Estimates, from a fitted model

# ML-estimated band gap [electron volts]; ML-estimated thermal conductivity [W/(m K)]; ML-estimated highest phonon frequency ω_max [cm⁻¹]
Cs2CdGe3Te8 1.13, 0.488, 260
Sc2RbBiSe5 1.11, 0.89, 260
KBaPrS3 3.40, 1.70, 260
Hg0.05Mg0.95Te 2.93, 3.06, 280
Ga1.85CuSe2 1.65, 3.87, 300
Cs2Sn2Hg3O8 2.82, 1.26, 740
NaCeSe2 2.19, 1.71, 200
InRb3Se11Ta2 1.65, 0.57, 300
Tm2NiMnO6 1.67, 2.69, 650
Cs2BeSn3S8 2.77, 0.72, 570
Sb2Se2.9S0.1 1.16, 0.83, 240
Li0.5Zn0.5Ge1.78Ga0.22N3 3.41, 11.7, 860
Ge0.1Pb0.9Se0.89S0.11 0.30, 0.82, 94
InPt0.06N0.94 1.15, 20.5, 600
KZn0.6Ni1.4BBr2O3 3.67, 1.97, 1200
RbTiVO5 2.46, 2.02, 980
Cu1.9AlNi0.1GaS4 2.60, 3.23, 440
Eu2FeGe2S6O 2.03, 1.33, 590
Sc6Ga5AgSe6S11 1.99, 1.69, 400
TaP2O5 (C2/c) 3.84, 3.91, 1200
BaEuMgP2 1.02, 1.94, 300
C0.95N0.05 1.81, 83, 1800
Ag2KPSe4 2.15, 0.444, 410
SrPdN2O7 2.64, 1.63, 1400
GdKO7P2 6.55, 1.89, 1200
Mg4Ga4SnSe12 2.30, 1.56, 330
LiCr(SeO3)2 3.12, 2.18, 890
RbBiCl4 3.50, 0.451, 260
Li3GdBr5.82Cl0.18 4.77, 0.74, 270
Os0.06Ru0.94O2 (P4_2/mnm) 0.54, 27.8, 740
Cs2In2S5 2.86, 0.85, 390
La5As2Se9Cl3 1.97, 0.84, 260